ML estimates for possibly hypothetical materials.

[ML-r²SCAN] Mg2Ge3S8 (C2/m), at 300 K: isotopically pure lattice thermal conductivity = 5 W/(m K)
[ML-r2SCAN with hybrid band edges] GaN–amorphous Ti0.8In0.2O1.9 interface (remark: a learned potential made the glass; this method failed a lab check): electron barrier = 0.5 eV
[ML-r²SCAN] monoclinic K6BaSr2Se6O24 (Cm): energy of formation = -1.7 eV/atom
[ML-DD-RSH-CAM] trigonal CaSnSbP (P32), Nb-on-Sn substitution (remark: further charges may be stable): transition level above valence band (0/-1) = 0.7 eV
[ML-r2SCAN+rVV10 with HSE06 band edges] ZrSe2(0001) [P-3m1]/GaAs(100) [F-43m] stack, fit 2: valence offset (film less substrate) = -0.6 eV
[an ML model of a learned potential] melt-quenched amorphous Se0.43Ta0.33Ge0.24: density = 5.6 g/cm³
[ML-GGA-PBEsol] cubic Y9In3Bi6O11 (Pm-3m): phonon-limited resistivity at 300 K = 38 μΩ cm
[ML-r2SCAN+rVV10] AgGe2N2H2Se2Cl homobilayer (remark: this method failed a lab check): work of separation = 0.35 J/m²
[ML-r2SCAN+rVV10] melt-quenched amorphous Ta0.67Si0.21La0.12Ox (remark: a learned potential made the glass): formation energy = -3.1 eV/atom
[ML-r²SCAN] TaIr on 6H-SiC(0001): interface energy = 1.3 J/m²
[ML-r2SCAN+rVV10] CaF2(110) (fluorite type)/Sn(100) interface (remark: this method failed a lab check): work of separation = 0.3 J/m²
[ML-r2SCAN with HSE06's shift] amorphous Hf43La37Zr20 oxide (remark: a learned potential made the glass; this method failed a lab check): predicted Tauc gap = 5.3 eV
[ML-r2SCAN+rVV10] BaTi9N12 (C2/m): predicted band gap = 0.0 eV
[ML-r²SCAN] Ni5IrSe4N4 (P-6m2): shear modulus = 45 GPa
[ML-r2SCAN+D3] melt-quenched amorphous Se0.65Si0.24Te0.07Ga0.04 (remark: a learned potential made the glass): predicted gap without tail states = 1.9 eV
[ML-r²SCAN] tetragonal La6FeCoSn2 (I4mm): energy of formation = -0.4 eV/atom
[ML-r2SCAN+rVV10] Mg2InSbSe2 (P3m1): shear modulus = 18 GPa
[ML-r²SCAN] monoclinic Tm5GaAs4 (C2/m): bulk modulus = 80 GPa
[ML-r2SCAN+U] Ba3Fe2GaO9 (P-3m1), Ga and Ba on each other's sites, charge: 0: energy to exchange two nearby atoms = 4.3 eV
[ML-r2SCAN+rVV10] LiSn4Se8 (F-43m), (100) surface: surface energy = 0.3 J/m2
[ML-HSE] tetragonal ordered K0.5Rb0.5UAsO6 (P41), (110)-oriented surface, from the bulk band edges: ionization energy = 7.4 eV
[ML-r²SCAN] PbTa/amorphous ZrO2 interface (remark: a learned potential made the glass; this method failed a lab check): effective work function = 4.2 eV
[ML-r2SCAN+rVV10 with HSE06 band edges] ThO2(111) (fluorite type)/Sb(0001) interface: electron barrier = 3.4 eV
[ML-r²SCAN] NbV2Ir (Ama2): plasma frequency = 3.8 eV
[ML-r²SCAN] rhombohedral Li2CsMg3H9 (R-3m): energy of formation = -0.3 eV/atom
[ML-r2SCAN+rVV10 with HSE06 band edges] Sc2C(01-11) [P-3m1]/Ca3WO6(010) [P21/c] contact, fit 3 (remark: this method failed a lab check): electron barrier = 0.2 eV
[ML-r2SCAN with HSE06 band edges] La2Sb/ZnO(0001) Schottky contact (remark: this method failed a lab check): electron barrier = -0.5 eV
[ML-r2SCAN+rVV10] monoclinic NSeS3 (P21/c): hole mass = 1.5 m_e
[ML-r2SCAN+rVV10] film of NaCl(100) [Fm-3m] on Mo2B(001) [I4/mcm] (remark: this method failed a lab check): work of separation = 0.9 J/m²
[ML-r2SCAN with HSE06's shift] melt-quenched amorphous Se0.91S0.09 (remark: a learned potential made the glass; this method failed a lab check): predicted Tauc gap = 1.5 eV
[ML-r²SCAN] trigonal Hf2SmC (P-3m1) (remark: 4f levels left out): predicted band gap = 0.0 eV
[ML-r2SCAN+U+rVV10] orthorhombic Sn2OF6 (Cmce), (311)-oriented surface: ionization energy = 9.5 eV